Machine-learning estimates, not calculations

1. fluorite CaF2, S_F substitutional defect directly beside interstitial N: ML-HSE06 (remark: shallow levels aren't counted) ε(0/-1) − E_V 5.55 eV
2. Ga2O3 (space group C2/m), diffusing Si interstitials with charge +2, β-phase: ML-HSE06 hopping barrier for long-range diffusion 1.06 eV
3. HfZrO4 (space group Pc), Ge on Zr's site next to N on O's site, an ordered alloy: ML-predicted HSE06 (remark: shallow levels aren't counted) thermodynamic charge transition level (+5/+3) from the valence band 1.23 eV
4. silicon, Te replacing a Si atom paired with Zr replacing a Si atom: ML-predicted HSE06 energy gain upon Te_Si(+1) + Zr_Si(0) → Te_Si–Zr_Si(+1) 0.5 eV
5. SiC, +2 state of vacancy-assisted Fe on Si sites (with V_Si), 4H: ML-r2SCAN energy barrier for diffusion (excluding formation) 5.65 eV
6. wurtzite AlN, Mn_Al-Ti_Al complex: ML-predicted HSE06 (remark: shallow levels aren't counted) 0/-1 level relative to the VBM 4.03 eV
7. InP, Ag_int carrying total charge +2, zinc-blende: ML-r2SCAN long-range migration barrier 0.6 eV
8. bixbyite In2O3, La on In's site next to Sn on In's site: ML-predicted HSE06 binding energy when E_F lies at the host's own trapped hole's level -0.14 eV
9. zinc-blende ZnS, Sc_Zn substitutional defect immediately neighbouring a vacancy left by a missing Zn atom: ML-predicted HSE06 binding energy (attraction positive) for Sc_Zn(+1) + v_Zn(-2) → Sc_Zn–v_Zn(-1) 1.08 eV
10. bixbyite Sc2O3, Co in interstitial configuration [+3]: estimated HSE06 activation energy for migration 2.2 eV
11. rhombohedral LaAlO3, Y_Al-Y_La complex: ML-HSE06 (remark: shallow levels aren't counted) +2/+1 level, VBM-referenced 0.13 eV
12. zinc-blende GaAs (space group F-43m), Si at a site normally held by Ga as a nearest neighbour of the F_As substitutional defect: ML-estimated HSE06 binding energy for F_As(-2) + Si_Ga(+1) + 2 e⁻ → F_As–Si_Ga(-3) 1.28 eV